Machine-learning estimates, not calculations

* anti-ThCr2Si2-type La2BiO2(101)/hexagonal CaAgAs(10-10) junction: ML-predicted r2SCAN+rVV10 (remark: this method failed a lab check: work of separation) work per unit area to separate the interface into two free surfaces 1.3 J m⁻²
* rhombohedral NiS(11-20)/spinel ZnCr2O4(100) junction: ML-predicted r2SCAN+rVV10 (remark: this method failed a lab check: work of separation) work per unit area to separate the interface into two free surfaces 1.3 J m⁻²
* Ir(001)/MoN(10−11) interface: ML-predicted r2SCAN+rVV10 (remark: this method has passed no lab check, and failed one on pairs that react) reversible work per unit area to separate the interface into two free surfaces 4.6 J m⁻²
* hexagonal Zr3Al3C5(0001)/trigonal BaMg2As2(10-11) junction: ML-predicted r2SCAN+rVV10 (remark: this method failed a lab check: work of separation) work per unit area to separate the interface into two free surfaces 1 J m⁻²
* Ru(0001)/TaN-terminated Ta2N(11−21) interface: ML-predicted r2SCAN+rVV10 (remark: this method has passed no lab check, and failed one on pairs that react) reversible work per unit area to separate the interface into two free surfaces 5.1 J m⁻²
* P4/nmm InBi(102) on Im-3m W(110): ML-predicted r2SCAN+rVV10 work per unit area to separate the interface into two free surfaces 2.5 J m⁻²
* trigonal Sc2C(0001)/trigonal Tm2O2S(0001) junction: ML-predicted r2SCAN+rVV10 (remark: this method failed a lab check: work of separation) work per unit area to separate the interface into two free surfaces 2.7 J m⁻²
* rhombohedral NaRhO2(0001)/hexagonal ZnO(0001)B junction: ML-predicted r2SCAN+rVV10 work per unit area to separate the interface into two free surfaces 2.1 J m⁻²
* RuAl(110)/TaB(101) interface: ML-predicted r2SCAN+rVV10 (remark: this method has passed no lab check, and failed one on pairs that react) reversible work per unit area to separate the interface into two free surfaces 4.1 J m⁻²
* Fm-3m Rh(100) on P21/m ZrTe3(10-1): ML-predicted r2SCAN+rVV10 work per unit area to separate the interface into two free surfaces 2.8 J m⁻²
* cubic ZrC(100)/cubic Mo3Ga(100) junction: ML-predicted r2SCAN+rVV10 work per unit area to separate the interface into two free surfaces 2.7 J m⁻²
* Fm-3m ErAs(100) on P21/c NdS2(010): ML-predicted r2SCAN+rVV10 (remark: this method failed a lab check: work of separation) work per unit area to separate the interface into two free surfaces 0.9 J m⁻²
* C40 NbGe2(10-10)/rock-salt TbAs(100) junction: ML-predicted r2SCAN+rVV10 work per unit area to separate the interface into two free surfaces 1.6 J m⁻²
* Fddd TiSi2(111) on Fm-3m Cu(111): ML-predicted r2SCAN+rVV10 work per unit area to separate the interface into two free surfaces 2.6 J m⁻²
* cubic LuMg(110)/orthorhombic YF3(111) junction: ML-predicted r2SCAN+rVV10 (remark: this method failed a lab check: work of separation) work per unit area to separate the interface into two free surfaces 1.2 J m⁻²
* P-3m1 PtSe2(0001) on Pm-3m Ca3SnO(110): ML-predicted r2SCAN+rVV10 (remark: this method failed a lab check: work of separation) work per unit area to separate the interface into two free surfaces 1 J m⁻²
* Fd-3m TiW(111) [bcc (111)] on Pnma CoB(210): ML-predicted r2SCAN+rVV10 work per unit area to separate the interface into two free surfaces 4.5 J m⁻²
* tetragonal Sn(100)/rhombohedral Ag3AsSe3(11-20) junction: ML-predicted r2SCAN+rVV10 (remark: this method failed a lab check: work of separation) work per unit area to separate the interface into two free surfaces 0.7 J m⁻²
* bcc Na(100)/cubic LaSe(100) junction: ML-predicted r2SCAN+rVV10 work per unit area to separate the interface into two free surfaces 0.5 J m⁻²
* Fd-3m LaRh2(111) on Fm-3m NaF(100): ML-predicted r2SCAN+rVV10 (remark: this method failed a lab check: work of separation) work per unit area to separate the interface into two free surfaces 0.5 J m⁻²
* hexagonal AlB2(10-11)/cubic SrCl2(111) junction: ML-predicted r2SCAN+rVV10 (remark: this method failed a lab check: work of separation) work per unit area to separate the interface into two free surfaces 0.4 J m⁻²
* cubic ZrN(100)/orthorhombic Cs2Se3(010) junction: ML-predicted r2SCAN+rVV10 (remark: this method failed a lab check: work of separation) work per unit area to separate the interface into two free surfaces 0.9 J m⁻²
* rhombohedral Bi(0001)/orthorhombic Ag3Sn(001) junction: ML-predicted r2SCAN+rVV10 work per unit area to separate the interface into two free surfaces 0.7 J m⁻²
* rhombohedral CuGaO2(01-12)/SnSe(010) (Cmcm) junction: ML-predicted r2SCAN+rVV10 work per unit area to separate the interface into two free surfaces 0.6 J m⁻²
* TiAl(101) on LiGaO2(100) (β-NaFeO2 structure): ML-predicted r2SCAN+rVV10 (remark: this method failed a lab check: a work of adhesion's change between two substrates) reversible work per unit area to separate the interface into two free surfaces 2.4 J m⁻²
* rock-salt TbAs(100)/tetragonal HfSiS(001) junction: ML-predicted r2SCAN+rVV10 work per unit area to separate the interface into two free surfaces 0.5 J m⁻²
* Pbca ZnAs(100) on Fd-3m MgSc2S4(100): ML-predicted r2SCAN+rVV10 work per unit area to separate the interface into two free surfaces 1.1 J m⁻²
* bcc Cs(110)/fcc Al(111) junction: ML-predicted r2SCAN+rVV10 work per unit area to separate the interface into two free surfaces 0.7 J m⁻²
* tetragonal Hf3Ge(100)/tetragonal BiOCl(001) junction: ML-predicted r2SCAN+rVV10 (remark: this method failed a lab check: work of separation) work per unit area to separate the interface into two free surfaces 1.1 J m⁻²
* Nb(110)/C-terminated Ti3AlC(001) interface: ML-predicted r2SCAN+rVV10 (remark: this method has passed no lab check, and failed one on pairs that react) reversible work per unit area to separate the interface into two free surfaces 3.9 J m⁻²
* Pnma HfSi(110) on Pnma CaTiO3(100): ML-predicted r2SCAN+rVV10 (remark: this method failed a lab check: work of separation) work per unit area to separate the interface into two free surfaces 1.9 J m⁻²
* bcc Mo(110)/cubic Na2Se(110) junction: ML-predicted r2SCAN+rVV10 (remark: this method failed a lab check: work of separation) work per unit area to separate the interface into two free surfaces 1.3 J m⁻²